Surrogate-model predictions

Calculations on the fcc Co(110)/In(001) interface with ML-predicted r²SCAN+rVV10 yield a work per unit area to separate the interface into two free surfaces of 2.55 J/m2. With ML-predicted r²SCAN+rVV10, we obtain for the Nb3Ge(111)/MgB2(10-10) interface a work per unit area to separate the interface into two free surfaces of 6.52 J/m2.